Compound  Symmetry  Theory  Modulus of rigidity [GPa]
Ba(PF6)F  P-1  ML-r²SCAN  12.6